Estimated by a model fitted to DFT

MAX-phase Ti2GaN(0001) covered by rock-salt ThP(100) | surrogate r2SCAN+rVV10 | work of separation per unit area 2.89 J/m^2
orthorhombic Cu2GeTe3(101) covered by bcc K(111) | surrogate r2SCAN+rVV10 | work of separation per unit area 1.04 J/m^2
Im-3m Na(110) on Pm-3m LaSn3(100) | surrogate r2SCAN+rVV10 | work of separation per unit area 1.11 J/m^2
cubic C(100) covered by orthorhombic Cs2Se3(010) | surrogate r2SCAN+rVV10 | work of separation per unit area 0.72 J/m^2
CrB-type NiB(010) covered by orthorhombic PdGe(111) | surrogate r2SCAN+rVV10 | work of separation per unit area 2.31 J/m^2
cubic LaPd3(110) covered by cubic Nb3Sn(110) | surrogate r2SCAN+rVV10 | work of separation per unit area 4.07 J/m^2
I4/mmm Mn2Au(001) on I-42m Ag2BaGeS4(100) | surrogate r2SCAN+rVV10 (remark: this method failed a lab check: work of separation) | work of separation per unit area 1.8 J/m^2
L12 CuAu3(111) covered by cubic SrHg(110) | surrogate r2SCAN+rVV10 | work of separation per unit area 2.07 J/m^2